Machine-learning estimates, not calculations

Crystal & Space group & Case & Functional & Result \\
\hline
4H-SiC & P63mc & Al on Si's site next to Cl on C's site & ML-predicted HSE & association energy for Fermi level in the middle of the gap (energy cost of separating the pair) 2.08 eV \\
wurtzite GaN & P63mc & interstitial Be next to interstitial Fe & surrogate HSE & association energy for (Beᵢ-Feᵢ) (q = 0) from Beᵢ (q = +2) + Feᵢ (q = 0) + 2 e⁻ (energy cost of separating the pair) 0.6 eV \\